Machine-learning estimates, not calculations

Formula; Method; Remark; Work of separation [J/m²]
Ni(100)/VH2(110); ML-predicted r2SCAN+rVV10; -; 3.9
Pm-3m VRh3(100) on R-3m LiPb(01-12); ML-predicted r2SCAN+rVV10; -; 2.7
Pd(111)/tetragonal GeO2(110); ML-predicted r2SCAN+rVV10; this method failed a lab check: work of separation; 1.2
FeAs2(010)/SrS(100); ML-predicted r2SCAN+rVV10; -; 0.4
Sc5Si3(0001)/TlInSe2(100); ML-predicted r2SCAN+rVV10; this method failed a lab check: work of separation; 1.9
Pd20Te7(01-12)/BaO(100); ML-predicted r2SCAN+rVV10; this method failed a lab check: work of separation; 0.9
MnP-structured PdSi(011)/Pt3Sn(111) interface; ML-predicted r2SCAN+rVV10; this method has passed no lab check, and failed one on pairs that react; 3
AlB2-type YSi2(10-10)/Pt5Se4(001); ML-predicted r2SCAN+rVV10; -; 1.6
Co2Si(001)/NdHg(100); ML-predicted r2SCAN+rVV10; -; 3.3
Ca(110)/TmOI(001); ML-predicted r2SCAN+rVV10; this method failed a lab check: work of separation; 0.9
Fm-3m Rh(100) on I-4 Cu2ZnSnS4(001); ML-predicted r2SCAN+rVV10; this method failed a lab check: work of separation; 2.2
CaBr2(110)/BaSnF6(11-20); ML-predicted r2SCAN+rVV10; -; 0.4